Estimates, from a fitted model

# ML-estimated volume per atom [Å³/atom]; ML-estimated bulk modulus [GPa]
Li6SbCS3O (P-1): 16.12 27
TlAgS2: 25.0 46
Tl$_{3}$NO$_{3}$ (P2$_{1}$/m): 19.62 22
CdS$_{0.02}$Se$_{0.98}$: 28.0 53
Gd$_{3}$Si$_{3}$O$_{10}$F: 12.43 140
SrMgGeSe4: 27.0 35
Si4P3: 18.97 62
Tl2Si3H4C4O7: 13.46 28
Ir$_{4}$SnSe$_{7}$: 19.62 120
Zn$_{6}$Tl$_{2}$Se$_{7}$: 24.6 46
KGe$_{6}$Rh$_{4}$: 17.30 110
LaH$_{9}$C$_{3}$SI$_{4}$: 18.94 12
LiCoS2: 15.66 66
TbLa$_{0.96}$Mn$_{0.04}$P$_{2}$O$_{8}$: 12.46 130
NiH4C5.7Yb0.3N2Cl2: 13.44 17
Y$_{1.9}$Sr$_{0.1}$CdO$_{4}$: 14.62 140